{"compound": "Bi2 F1 La2 O1 Se4", "space_group": "P-4m2", "method": "ML-r2SCAN", "absorption of a small sphere in water (400 to 700 nm) [μm²/μm³]": 13.0}
{"compound": "In2 O1 Pt1 Zr1", "space_group": "P4/mmm", "method": "ML-r2SCAN", "absorption of a small sphere in water (400 to 700 nm) [μm²/μm³]": 15.3}
{"compound": "Zr5Co2Ag8", "space_group": "Pnma", "method": "ML-r2SCAN", "absorption of a small sphere in water (400 to 700 nm) [μm²/μm³]": 15.8}
{"compound": "Ni2 Ru1 Si3", "space_group": "Pmm2", "method": "ML-r2SCAN", "absorption of a small sphere in water (400 to 700 nm) [μm²/μm³]": 12.5}
{"compound": "La1 Sb1 Te1 Zn1", "space_group": "P-3m1", "method": "ML-r2SCAN+rVV10", "absorption of a small sphere in water (400 to 700 nm) [μm²/μm³]": 7.42}
{"compound": "LaIrAs", "space_group": "I41md", "method": "ML-r2SCAN", "absorption of a small sphere in water (400 to 700 nm) [μm²/μm³]": 15.4}
{"compound": "Ge3 Ir4 Sc1 Sr2", "space_group": "P-4m2", "method": "ML-r2SCAN", "absorption of a small sphere in water (400 to 700 nm) [μm²/μm³]": 14.6}
{"compound": "Mg6 Ni6 Sr1", "space_group": "I4₁md", "method": "ML-r2SCAN", "absorption of a small sphere in water (400 to 700 nm) [μm²/μm³]": 20.3}